Learned estimates of DFT results for possibly hypothetical materials (not calculations).

- a-Si–Ta–La–Ti–O (14.7 at.% Si, 8.8 at.% Ta, 5.2 at.% La, 3.9 at.% Ti and 67.3 at.% O): ML-r²SCAN+rVV10 (remark: a learned potential made the glass) density 4.74 g/cm³
- YLu7Ni4O16 (P-1, no. 2), (010) surface: ML-r²SCAN+U surface energy 1.34 J/m2